{"formula": "amorphous Ta0.7Hf0.3O2.35 on 4H-SiC", "xc": "ML-r2SCAN with hybrid band edges", "remark": "a learned potential made the glass; this method failed a lab check", "conduction-band edge of the insulator above that of the semiconductor [eV]": 0.45}
{"formula": "amorphous scandium phosphate/1L-WS2 insulator-semiconductor interface", "xc": "ML-r2SCAN with hybrid band edges", "remark": "a learned potential made the glass; this method failed a lab check", "conduction-band edge of the insulator above that of the semiconductor [eV]": 2.33}
{"formula": "amorphous Hf0.9In0.1O1.95/Ga2AsSb insulator-semiconductor interface", "xc": "ML-r2SCAN with hybrid band edges", "remark": "a learned potential made the glass; this method failed a lab check", "conduction-band edge of the insulator above that of the semiconductor [eV]": 2.13}
{"formula": "amorphous Al0.5Y0.5O1.29N0.14 on GaAs", "xc": "ML-r2SCAN with hybrid band edges", "remark": "a learned potential made the glass; this method failed a lab check", "conduction-band edge of the insulator above that of the semiconductor [eV]": 1.96}
{"formula": "amorphous Nb0.5Zr0.5O1.64N0.41/AlGaAs2 insulator-semiconductor interface", "xc": "ML-r2SCAN with hybrid band edges", "remark": "a learned potential made the glass; this method failed a lab check", "conduction-band edge of the insulator above that of the semiconductor [eV]": -0.23}
{"formula": "amorphous Hf0.7Ga0.3O1.85/silicon insulator-semiconductor interface", "xc": "ML-r2SCAN with hybrid band edges", "remark": "a learned potential made the glass; this method failed a lab check", "conduction-band edge of the insulator above that of the semiconductor [eV]": 1.18}
{"formula": "amorphous Si0.8Hf0.2O1.71N0.19 on monolayer MoTe2", "xc": "ML-r2SCAN with hybrid band edges", "remark": "a learned potential made the glass; this method failed a lab check", "conduction-band edge of the insulator above that of the semiconductor [eV]": 2.15}
{"formula": "amorphous Sc0.7Hf0.3S1.41N0.16 on GaN", "xc": "ML-r2SCAN with hybrid band edges", "remark": "a learned potential made the glass; this method failed a lab check", "conduction-band edge of the insulator above that of the semiconductor [eV]": 0.93}
{"formula": "amorphous Lu0.6Ga0.4O1.5 on 4H-SiC", "xc": "ML-r2SCAN with hybrid band edges", "remark": "a learned potential made the glass; this method failed a lab check", "conduction-band edge of the insulator above that of the semiconductor [eV]": -0.22}
{"formula": "amorphous Ca0.9Hf0.1O1.1/indium arsenide insulator-semiconductor interface", "xc": "ML-r2SCAN with hybrid band edges", "remark": "a learned potential made the glass; this method failed a lab check", "conduction-band edge of the insulator above that of the semiconductor [eV]": 2.89}
{"formula": "amorphous La0.8Zr0.2O1.6 on monolayer WSe2", "xc": "ML-r2SCAN with hybrid band edges", "remark": "a learned potential made the glass; this method failed a lab check", "conduction-band edge of the insulator above that of the semiconductor [eV]": 2.98}
{"formula": "amorphous Nd0.7Al0.3O1.5 on InAs", "xc": "ML-r2SCAN with hybrid band edges", "remark": "a learned potential made the glass; this method failed a lab check; 4f levels left out", "conduction-band edge of the insulator above that of the semiconductor [eV]": 3.35}
{"formula": "amorphous Hf0.6Ta0.4O2.2/silicon insulator-semiconductor interface", "xc": "ML-r2SCAN with hybrid band edges", "remark": "a learned potential made the glass; this method failed a lab check", "conduction-band edge of the insulator above that of the semiconductor [eV]": 1.02}
{"formula": "amorphous Mg0.8P0.2O1.3 on GaN", "xc": "ML-r2SCAN with hybrid band edges", "remark": "a learned potential made the glass; this method failed a lab check", "conduction-band edge of the insulator above that of the semiconductor [eV]": 2.21}
{"formula": "amorphous Sr0.7Sc0.3O1.15/4H-SiC insulator-semiconductor interface", "xc": "ML-r2SCAN with hybrid band edges", "remark": "a learned potential made the glass; this method failed a lab check", "conduction-band edge of the insulator above that of the semiconductor [eV]": -0.19}
{"formula": "amorphous Al0.9Ho0.1O1.5 on monolayer MoS2", "xc": "ML-r2SCAN with hybrid band edges", "remark": "a learned potential made the glass; this method failed a lab check; 4f levels left out", "conduction-band edge of the insulator above that of the semiconductor [eV]": 2.40}
{"formula": "amorphous TixHf1−xO2 (x = 0.9)/gallium nitride insulator-semiconductor interface", "xc": "ML-r2SCAN with hybrid band edges", "remark": "a learned potential made the glass; this method failed a lab check", "conduction-band edge of the insulator above that of the semiconductor [eV]": 0.65}
{"formula": "amorphous Mg0.6La0.4O1.2/gallium nitride insulator-semiconductor interface", "xc": "ML-r2SCAN with hybrid band edges", "remark": "a learned potential made the glass; this method failed a lab check", "conduction-band edge of the insulator above that of the semiconductor [eV]": 1.41}
{"formula": "amorphous BeO on 3C-SiC", "xc": "ML-r2SCAN with hybrid band edges", "remark": "a learned potential made the glass; this method failed a lab check", "conduction-band edge of the insulator above that of the semiconductor [eV]": 4.11}
{"formula": "amorphous Sc0.8Hf0.2O1.6/1L-MoTe2 insulator-semiconductor interface", "xc": "ML-r2SCAN with hybrid band edges", "remark": "a learned potential made the glass; this method failed a lab check", "conduction-band edge of the insulator above that of the semiconductor [eV]": 2.20}
{"formula": "amorphous Al0.7Si0.3O1.2N0.3 on 4H-SiC", "xc": "ML-r2SCAN with hybrid band edges", "remark": "a learned potential made the glass; this method failed a lab check", "conduction-band edge of the insulator above that of the semiconductor [eV]": 1.25}
{"formula": "amorphous Ti0.6Zn0.4O1.6/4H-SiC insulator-semiconductor interface", "xc": "ML-r2SCAN with hybrid band edges", "remark": "a learned potential made the glass; this method failed a lab check", "conduction-band edge of the insulator above that of the semiconductor [eV]": -0.18}
{"formula": "amorphous Ta0.7Sr0.3O1.25N0.53/SiGe3 insulator-semiconductor interface", "xc": "ML-r2SCAN with hybrid band edges", "remark": "a learned potential made the glass; this method failed a lab check", "conduction-band edge of the insulator above that of the semiconductor [eV]": 1.32}
{"formula": "amorphous Hf0.7Nb0.3O1.84N0.2/silicon insulator-semiconductor interface", "xc": "ML-r2SCAN with hybrid band edges", "remark": "a learned potential made the glass; this method failed a lab check", "conduction-band edge of the insulator above that of the semiconductor [eV]": 0.53}